Estimates, from a fitted model

Columns: ML-estimated mean atomic volume [Å³]; ML-estimated bulk modulus K [gigapascals]; ML-estimated thermal conductivity [W/m·K]; ML-estimated formation energy [eV/atom]
InF16Se3N7 (space group P-1): 15.46 12.7 0.93 -1.29
Cs2Ba2P3H3O12: 15.16 34.4 1.06 -2.54
Rb2P4PbO12: 15.65 33.8 1.12 -2.35
Ce2CrP3: 20.8 89 2.63 -1.31
Rb3YP2O8: 16.02 52 1.50 -2.92
Ca3Ge2N2: 18.91 71 12.5 -0.85
Cu4SiMo: 12.45 171 12.1 -0.09
CuNiP2O7: 10.67 86 3.81 -2.01